At the ML-r2SCAN+rVV10 with HSE06 band edges level, P63/mcm Zr5Ge3(10-10) on R3m GeTe(11-20) (remark: this method failed a lab check) shows an electron barrier of 0.54 eV.

At the ML-r2SCAN+U level, La2MgNiO6 (space group R-3) shows a static dielectric constant of 22.8.

At the ML model of a dielectric-dependent hybrid + SOC level, LaScO3/Sr0.5Ca0.5ZrO3 on Ba0.5Pb0.5Hf0.75Sn0.25O3(001) (remark: this method failed a lab check) shows a hole barrier from the first layer into the second of 0.54 eV.

According to ML-r²SCAN, amorphous Si–La–O–N (25.3 at.% Si, 11.9 at.% La, 51.5 at.% O and 11.3 at.% N) (remark: a learned potential made the glass) has a formation energy of -2.82 eV/atom.